Predictions of a model fitted to DFT for known or invented materials:

Compound; Space group; Case; Functional; Remark; Result
magnesium orthosilicate (Mg2SiO4); Pnma; Ag dopant on a Mg site (Ag_Mg); ML-DD-RSH-CAM; further charges may be stable; transition level above valence band (0/-1) 4.45 eV
Ba2NiO4; I4/mmm; -; ML-r2SCAN+U; -; shear modulus 43.6 GPa
Li4VNb3O12; R3; Mo on V's site; ML-HSE06 hybrid DFT; further charges may be stable; transition level above valence band (+1/0) 3.56 eV
AuNi deposited on a-ZrO2; -; -; ML-r2SCAN meta-GGA; "a learned potential made the glass; this method failed a lab check"; effective work function 4.61 eV
Ba3BN3(210) slab; P4/mmm; from the bulk band edges; ML-HSE06 hybrid DFT; -; ionization energy 1.91 eV
BaV on amorphous ZrO2; -; -; ML-r2SCAN meta-GGA; "a learned potential made the glass; this method failed a lab check"; effective work function 3.54 eV
Ba2V2O7; P-1; -; ML-HSE06 hybrid DFT; without LO-TO splitting; highest zone-center phonon frequency 961 cm-1
Hf4Si2Sb13S10(331) slab; Fm-3m; -; ML-r2SCAN meta-GGA; -; work function 4.61 eV
LiBaBO3; P213; -; ML-r2SCAN+U; -; static dielectric constant 10.0
TiC(100)/1L-α-In2Se3 (octahedral In down) junction; -; -; ML-r2SCAN+rVV10; -; unrelaxed work of separation 0.57 J/m²
Er11In6Si4; I4/mmm; -; ML-DFT (PBEsol); 4f levels left out; estimated band gap 0.00 eV
junction between Cd0.3125Zn0.6875Se and In0.0625Al0.75Ga0.1875As, coherently strained to (001)-oriented Zn0.875Cd0.125Se; -; -; ML-HSE06 + spin-orbit coupling; this method failed a lab check; hole barrier from the first layer into the second -0.50 eV
Pt alloyed with P (T = 600 K); -; -; ML-r2SCAN meta-GGA; -; free energy of segregation to grain boundaries -1.43 eV
K2Sn2B6Se5S; Pna21; -; ML-HSE06 hybrid DFT; -; estimated band gap 2.12 eV
Zr5As4(10-11) slab; P6_3/mcm; -; ML-r2SCAN meta-GGA; -; surface energy 1.27 J/m2
lithium phosphate (Li3PO4); Pmn2_1; -; ML-r2SCANh; -; electronic permittivity 2.39
Sr2La2ZnTi3O12(111) slab; P1; -; ML-r2SCAN meta-GGA; -; surface energy 1.24 J/m2
Na2HgSnTe4; I-4; -; ML-r2SCAN meta-GGA; -; shear modulus 5.2 GPa
cesium aluminum molybdate (CsAlMo2O8); P-3m1; (11-20) face, from the bulk band edges; ML-r2SCAN meta-GGA; -; ionization energy 8.54 eV
Ru(0001) bonded to β-gallia-structured Ga2O3(010); -; -; ML-r2SCAN+rVV10 with HSE06 band edges; -; electron barrier 1.14 eV
NbCrN deposited on GaN(000-1); -; -; ML-r2SCAN meta-GGA; -; interface energy -0.06 J/m²
amorphous La62Si33Sc5 oxynitride with 22% N; -; -; an ML model of a learned potential; -; density 5.25 g/cm³
Co2Ni6Rh; C2/m; -; ML-DFT (PBEsol); -; formation energy 0.02 eV/atom
NaLuO2; Pnma; -; ML-r2SCAN meta-GGA; -; mean electron effective mass 0.43 m_e